| Crystal | Symmetry | Functional | Electronic DOS at the Fermi energy [per eV per atom] |
|---|---|---|---|
| MoSn2Ga3PaZr8 | P31m, trigonal | ML-DFT (r2SCAN) | 0.679 |
| PtInTiMg | F-43m, cubic | ML-DFT (r2SCAN) | 0.535 |
| Ir8Mo7VMn16 | I4/mmm, tetragonal | ML-DFT (r2SCAN) | 0.654 |
| LaNiO3 | Pm-3m | ML-r2SCAN+U | 0.117 |
| Ga3Si2Ge3Ru4 | P4/nmm, tetragonal | ML-DFT (r2SCAN) | 0.176 |
| Ga2Ni4Nb3 | P-3m1, trigonal | ML-DFT (r2SCAN) | 0.664 |
| Pb5Al6 | C2/m | ML-DFT (r2SCAN) | 0.390 |
| Y2MnRu2 | I4/mcm | ML-DFT (r2SCAN) | 0.690 |
| AuIr2Ba6 | P-31m, trigonal | ML-DFT (r2SCAN) | 0.627 |
| Pu2YMgTe4 | P2/m | ML-r2SCAN+rVV10 | 0.599 |
| La5Ge3S | P-3m1, trigonal | ML-DFT (r2SCAN) | 0.459 |
| PtY6S5 | C2/m, monoclinic | ML-r2SCAN+rVV10 | 0.271 |
| YNb9Al2 | Pmmm | ML-DFT (r2SCAN) | 1.19 |
| Ir3BiAgZn | P4/mmm, tetragonal | ML-DFT (r2SCAN) | 0.555 |
| In2Ca | Fm-3m, cubic | ML-DFT (r2SCAN) | 0.252 |
| Al2FeMo | P4/mmm, tetragonal | ML-DFT (r2SCAN) | 0.433 |
| Au8InGe2 | C2/m | ML-DFT (r2SCAN) | 0.292 |
| IrCa2Li3O6 | F-43m, cubic | ML-DFT (r2SCAN) | 0.162 |
| Au3Ag4Pt2 | C2/m, monoclinic | ML-DFT (r2SCAN) | 0.280 |
| IrCoFeZn3La5 | P1, triclinic | ML-DFT (r2SCAN) | 0.74 |
| Sr3ZnAl4 | Pmmn | ML-DFT (r2SCAN) | 0.283 |
| Zr6C2NTe3 | C2/m, monoclinic | ML-DFT (r2SCAN) | 0.327 |
| MgAg6Au | P4/mmm | ML-DFT (r2SCAN) | 0.264 |
| AuMo3AgFe3 | P4_2/mcm, tetragonal | ML-DFT (r2SCAN) | 0.638 |
| Rh7P5B3 | Pmma, orthorhombic | ML-DFT (r2SCAN) | 0.288 |
| Ir9Co5Mn2 | P-6m2, hexagonal | ML-DFT (r2SCAN) | 0.83 |
| Pd11CoSi4 | Pm, monoclinic | ML-DFT (r2SCAN) | 0.302 |
| MgGaHfSc | Pmmm, orthorhombic | ML-DFT (r2SCAN) | 0.583 |
| NbFe2Ni10Ge4Rh2 | P4/mbm, tetragonal | ML-DFT (r2SCAN) | 0.576 |
| Au8Ga4Hf | I4/mmm, tetragonal | ML-DFT (r2SCAN) | 0.328 |
| CaLaIrGa | Amm2 | ML-DFT (r2SCAN) | 0.614 |
| Sn2Sc3 | P4/mbm, tetragonal | ML-DFT (r2SCAN) | 0.83 |